All values below are estimates from a machine-learned model of what the named method would give, not calculations or measurements. Some random noise has been added.

The ML-HSE06 number for the interstitial-to-cluster binding energy of the complex formed when Pt at an interstitial site joins a vacancy decorated with three Zn on adjacent substitutional sites in germanium (remark: all defects neutral) is about 2.8 eV.
In the case of the vanadium interstitial bound to a vacancy with four P on neighbouring lattice sites in silicon (remark: all defects neutral), the binding energy of the added interstitial from ML-HSE06 is 2.6 eV.
For the complex formed when a single Al interstitial joins a dopant-vacancy complex of composition ZnV in Ge, the attachment energy (one extra neutral interstitial joining a neutral cluster, positive if bound) expected from ML-HSE06 is about 4.7 eV.
If you need the complex binding energy (sum of the two neutral formation energies minus that of the neutral pair) for the nearest-neighbour pair of a single Cd atom replacing Ge and Mn at an interstitial site in germanium, ML-HSE06 gives 1.54 eV.
In the case of one W atom in an interstitial position bound to a single Bi4V defect in silicon, the incremental binding energy (separate cluster and interstitial minus the combined complex, all neutral) from ML-HSE06 is 0.5 eV.
